Surrogate-model predictions for possibly hypothetical materials

ML-r²SCAN+rVV10 with HSE06 band edges run on orthorhombic TiSi(001)/hexagonal Si₃N₄(101̄0) (remark: this method failed a lab check) finished: n-type Schottky barrier = 3.4 eV
ML-r²SCAN+rVV10 with HSE06 band edges run on cubic Cu(100)/monoclinic Y₂MoO₆(110) (remark: this method failed a lab check) finished: n-type Schottky barrier = 0.4 eV
ML-r²SCAN+rVV10 with HSE06 band edges run on monoclinic Ni₃Sn₄(001)/cubic RbHgF₃(110) (remark: this method failed a lab check) finished: n-type Schottky barrier = 0.2 eV
ML-r²SCAN+rVV10 with HSE06 band edges run on orthorhombic ZrGe₂(021)/trigonal Ge₂Sb₂Te₅(0001) (remark: this method failed a lab check) finished: n-type Schottky barrier = 0.1 eV